Estimated by a model fitted to DFT

Within estimated HSE06, Mn on Hf's site next to a vacancy of Hf in HfO2 (Pca21) is found to have a binding energy (positive if they attract) (Mn_Hf(+1) + v_Hf(0) → Mn_Hf–v_Hf(+1)) of 0.64 eV.
Te on C's site next to Ti on Si's site in 4H-SiC (P63mc) was studied in ML-predicted HSE06, where its binding energy (positive if they attract) (Te_C(0) + Ti_Si(-1) → Te_C–Ti_Si(-1)) equals 1.14 eV.